Q: What does ML-r2SCAN meta-GGA give for La2Ba (Immm)?
A: The interband ε2 (5 eV) is 2.24.